Machine-learning estimates, not calculations

Task: estimate the estimated r²SCAN+rVV10 result for NiSb2(010) (Pnnm) grown on Co2Si(001) (Pnma).
Answer: W_sep 2.3 J/m2

Q: What does estimated r²SCAN+rVV10 give for SiO2(001) (I-42d) grown on RbAlF4(001) (P4/mbm)?
A: The W_sep is 1 J/m2.

Q: What does estimated r²SCAN+rVV10 give for I4/mcm Nb5Si3(101) on I41/amd Sn(100)?
A: The W_sep is 2.6 J/m2.

Q: What does estimated r²SCAN+rVV10 give for Ca(100) (Fm-3m) grown on W(111) (Im-3m)?
A: The W_sep is 2.5 J/m2.

Q: What does estimated r²SCAN+rVV10 give for BaTiO3(110) (P4mm) grown on SrGd2O4(001) (Pnma)?
A: The W_sep is 2 J/m2.

Task: estimate the estimated r²SCAN+rVV10 result for CoSi2(111) (Fm-3m) grown on ScPtSb(110) (F-43m) (remark: this method failed a lab check: work of separation).
Answer: W_sep 2.1 J/m2

Task: estimate the estimated r²SCAN+rVV10 result for TiSi(110) (Pnma) grown on LaMg2(110) (Fd-3m).
Answer: W_sep 2.3 J/m2

Task: estimate the estimated r²SCAN+rVV10 result for CuCl(100) (F-43m) grown on NaMgF3(010) (Pnma).
Answer: W_sep 0.5 J/m2

Q: What does estimated r²SCAN+rVV10 give for Mo3Si(111) (Pm-3n) grown on Y2C(0001) (R-3m)?
A: The W_sep is 3.1 J/m2.

Q: What does estimated r²SCAN+rVV10 give for LiZn(100) (Fd-3m) grown on ZrN(100) (Fm-3m)?
A: The W_sep is 1.7 J/m2.

Task: estimate the estimated r²SCAN+rVV10 result for PdCoO2(0001) (R-3m) grown on SrSn(010) (Cmcm).
Answer: W_sep 3.1 J/m2

Task: estimate the estimated r²SCAN+rVV10 result for Ta5B6(010) (Cmmm) grown on Co2B(101) (I4/mcm).
Answer: W_sep 5.4 J/m2

Task: estimate the estimated r²SCAN+rVV10 result for Fm-3m La(110) on Pnma Cr3C(010).
Answer: W_sep 3.1 J/m2

Task: estimate the estimated r²SCAN+rVV10 result for Ni2In3(01-11) (P-3m1) grown on NiSb2(101) (Pnnm).
Answer: W_sep 1.6 J/m2

Task: estimate the estimated r²SCAN+rVV10 result for CuAu3(100) (Pm-3m) grown on Pd7Se4(010) (P21212).
Answer: W_sep 2.5 J/m2

Task: estimate the estimated r²SCAN+rVV10 result for P6/mmm TaB2(10-11) on P63/mmc ZrNi3(0001).
Answer: W_sep 3.8 J/m2

Q: What does estimated r²SCAN+rVV10 give for BaNb4O6(001) (P4/mmm) grown on Ir2Si(010) (Pnma)?
A: The W_sep is 1.8 J/m2.

Task: estimate the estimated r²SCAN+rVV10 result for Fm-3m YH2(110) on I41/amd TiO2(101) (remark: this method failed a lab check: work of separation).
Answer: W_sep 1.8 J/m2

Task: estimate the estimated r²SCAN+rVV10 result for KMgF3(100) (Pm-3m) grown on LiCoO2(10-14) (R-3m).
Answer: W_sep 1.7 J/m2

Q: What does estimated r²SCAN+rVV10 give for Pd2Si(0001) covered by Zr(0001) (remark: this method has passed no lab check, and failed one on pairs that react)?
A: The W_sep is 3.8 J/m2.

Task: estimate the estimated r²SCAN+rVV10 result for TiSi2(021) (Cmcm) grown on ZrRu(100) (Pm-3m).
Answer: W_sep 4.7 J/m2

Q: What does estimated r²SCAN+rVV10 give for Co(0001) (P63/mmc) grown on Ta5N6(0001) (P63/mcm)?
A: The W_sep is 3 J/m2.

Q: What does estimated r²SCAN+rVV10 give for LiO(0001) (P63/mmc) grown on GaSe(0001) (P63/mmc)?
A: The W_sep is 0.3 J/m2.

Task: estimate the estimated r²SCAN+rVV10 result for PbTe(100) (Fm-3m) grown on Bi12SiO20(100) (I23).
Answer: W_sep 0.7 J/m2

Q: What does estimated r²SCAN+rVV10 give for TaRuSb(100) (F-43m) grown on GeTe(110) (Fm-3m)?
A: The W_sep is 1.8 J/m2.

Q: What does estimated r²SCAN+rVV10 give for YRh2(100) (Fd-3m) grown on ScRh3(100) (Pm-3m)?
A: The W_sep is 4.1 J/m2.

Q: What does estimated r²SCAN+rVV10 give for HoRh(111) (Pm-3m) grown on AlInAs2(001) (P-4m2) [zincblende (100)] (remark: this method failed a lab check: work of separation)?
A: The W_sep is 2.5 J/m2.

Q: What does estimated r²SCAN+rVV10 give for Y2C3(110) (I-43d) grown on TaSe3(001) (P21/m)?
A: The W_sep is 2.2 J/m2.

Q: What does estimated r²SCAN+rVV10 give for Sc3InN(100) (Pm-3m) grown on ZrSiS(001) (P4/nmm)?
A: The W_sep is 1.6 J/m2.

Q: What does estimated r²SCAN+rVV10 give for Cu3NbS4(100) (P-43m) grown on Cu3TaS4(100) (P-43m)?
A: The W_sep is 1.3 J/m2.

Q: What does estimated r²SCAN+rVV10 give for FeAs2(010) (Pnnm) grown on AlInP2(112) (P-4m2) [zincblende (110)]?
A: The W_sep is 0.9 J/m2.

Q: What does estimated r²SCAN+rVV10 give for NbB(010) (Cmcm) grown on HfB12(100) (Fm-3m)?
A: The W_sep is 5 J/m2.